# Properties predicted by machine learning for possibly hypothetical materials

When orthorhombic Ba3Zn3P6Ru4 (No. 38) is calculated with ML-DFT-r2SCAN, the ρ_0λ along the best axis is 21.6 ×10⁻¹⁶ Ω m².